Estimates from a network trained on simulations for real and hypothetical materials.

cubic C12Co8Ga7Pr21 in Fm-3m; ML-DFT (r2SCAN); plasma energy: 1.11 eV
tetragonal Rh5TaTc2Ti7V in P4/nmm; ML-DFT (r2SCAN); Drude plasma frequency calculated with r2SCAN: 3.11 eV
tetragonal RuSiV in I4mm; ML-DFT (r2SCAN); plasma energy: 3.45 eV
rhombohedral Mg3PdPt4SrY5 in R3; ML-DFT (r2SCAN); plasma energy: 2.48 eV
orthorhombic GeSnY in Cmcm; ML-DFT (r2SCAN); plasma energy: 5.27 eV
Y6BiGa3P2 in C2/m; ML-r2SCAN+rVV10; plasma energy: 2.25 eV
hexagonal InLaPdPt in P-6m2; ML-DFT (r2SCAN); plasma energy: 4.62 eV
tetragonal InN2PSc4 in I-4; ML-DFT (r2SCAN); plasma energy: 3.10 eV
tetragonal InMg4Sn5 in P4/mmm; ML-DFT (r2SCAN); plasma energy: 8.20 eV
hexagonal AgIn3Rh2Y3 in P-62m; ML-DFT (r2SCAN); plasma energy: 3.80 eV
orthorhombic Ge2InLa3Pd2Pt in Amm2; ML-DFT (r2SCAN); plasma energy: 2.73 eV
monoclinic CoCuGa2Hf2Mg2 in P2/m; ML-DFT (r2SCAN); plasma energy: 2.95 eV
Sc3Ti4Co14Cu3Pd6 in P4/mmm; ML-DFT (r2SCAN); plasma energy: 2.98 eV
triclinic Cu4Ni8Sc4Ti9 in P1; ML-DFT (r2SCAN); plasma energy: 1.66 eV
hexagonal Co8Ga2GdPa in P-6m2; ML-DFT (r2SCAN); plasma energy: 2.75 eV
orthorhombic BiGaMgZn2 in Imm2; ML-DFT (r2SCAN); plasma energy: 5.17 eV
Sc2Rh5Sb in Pbam; ML-DFT (r2SCAN); plasma energy: 2.90 eV
TmPtP in P-6m2; ML-DFT (r2SCAN); plasma energy: 4.61 eV
triclinic PtSiTi in P-1; ML-DFT (r2SCAN); plasma energy: 1.71 eV
cubic Fe2MnMo in F-43m; ML-r2SCAN, from the Fermi surface; average plasma frequency: 3.96 eV
ZrPZn2 in Cmcm; ML-DFT (r2SCAN); plasma energy: 3.82 eV
orthorhombic Au8ScSn2 in Pmm2; ML-DFT (r2SCAN); plasma energy: 4.81 eV
orthorhombic Ga5In2Zn in Pbam; ML-DFT (r2SCAN); plasma energy: 9.05 eV
monoclinic NiO8RbTc2 in C2/m; ML-r2SCAN+U; plasma energy: 0.67 eV